Approximate values from a learned model for materials that may not exist

Task: estimate the ML-HSE06 + SOC result for InP/AlSb on InP(001) (remark: this method failed a lab check).
Answer: electron barrier from the first layer into the second 0.58 eV

Q: What does ML-DFT (r2SCAN) give for the (101) surface of BaFeAsF (P4/nmm)?
A: The surface energy is 0.79 J/m².

Task: estimate the ML-r2SCAN+rVV10 on a learned potential's paths result for diffusion of interstitial Mg in cubic MgSb2S4 (Fd-3m, #227) (ion charge: 2, path: the easiest).
Answer: migration barrier 0.55 eV

Q: What does ML-r2SCAN+rVV10 give for amorphous Sb22Ge3Se75 (remark: a learned potential made the glass)?
A: The density is 4.83 g/cm³.

Task: estimate the ML-r2SCAN+rVV10 result for orthorhombic K2SrBr4 (Pbam, #55).
Answer: hole mass 3.04 m_e

Q: What does ML-hybrid DFT (HSE06) give for orthorhombic Zn2NI (Pna21, #33)?
A: The estimated band gap is 3.08 eV.

Q: What does ML-DFT (r2SCAN) give for a (210)-oriented surface of tetragonal VZn4Co (P4/mmm, #123)?
A: The surface energy is 1.53 J/m².

Task: estimate the ML-DFT (r2SCAN) result for hexagonal Y2Sc3Au2 (P63mc, #186).
Answer: plasma frequency 1.41 eV